Estimated by a model fitted to DFT

| Crystal | Symmetry | Case | Method | Migration barrier [eV] |
|---|---|---|---|---|
| gallium nitride | - | vacancy-mediated lithium diffusion on the gallium sublattice, net charge -5 | surrogate DFT-HSE06 | 1.92 |
| bulk 2H-tungsten disulfide | - | migration of the bismuth interstitial, singly positive | ML-predicted DFT-r2SCAN | 1.25 |
| zinc selenide | - | migration of the tantalum interstitial, singly positive | surrogate DFT-r2SCAN | 1.22 |
| zinc-blende boron arsenide | - | migration of the hydrogen interstitial, singly positive | surrogate DFT-HSE06 | 0.62 |
| orthorhombic disilicon dinitride oxide | - | migration of the manganese interstitial, doubly positive | estimated DFT-r2SCAN | 0.39 |
| Sc2O3 | Ia-3 | As migration by the interstitial mechanism, bixbyite, charge -1 | ML-estimated DFT-r2SCAN | 1.41 |
| bixbyite yttrium oxide | - | migration of the niobium interstitial, net charge +5 | ML-DFT-r2SCAN | 2.09 |
| SiC | F-43m | W migration by the vacancy mechanism, 3C, on C's site, paired with a vacancy of C, charge -1 | surrogate DFT-HSE06 | 4.38 |
| tetragonal zirconia | - | migration of the tin interstitial, doubly positive | ML-estimated DFT-r2SCAN | 1.76 |
| garnet YAG | - | vacancy-mediated arsenic diffusion on the oxygen sublattice, singly negative | ML-predicted DFT-r2SCAN | 3.61 |
| cadmium telluride | - | migration of the titanium interstitial, doubly positive | ML-DFT-HSE06 | 1.02 |
| tetragonal tin monoxide | - | migration of the indium interstitial, singly positive | ML-predicted DFT-r2SCAN | 0.64 |
| gallium arsenide | - | vacancy-mediated phosphorus diffusion on the arsenic sublattice, doubly negative | ML-DFT-HSE06 | 2.55 |
| InP | F-43m | Se migration by the vacancy mechanism, zinc-blende, on P's site, paired with a vacancy of P, charge -2 | estimated DFT-HSE06 | 2.45 |
| zinc telluride | - | migration of the iron interstitial, net charge 0 | surrogate DFT-r2SCAN | 0.53 |
| ZnS | F-43m | Hf migration by the interstitial mechanism, zinc-blende, charge +3 | surrogate DFT-r2SCAN | 1.4 |
| ZrSiO4 | I41/amd | Ta migration by the interstitial mechanism, zircon-type, charge +2 | estimated DFT-r2SCAN | 0.53 |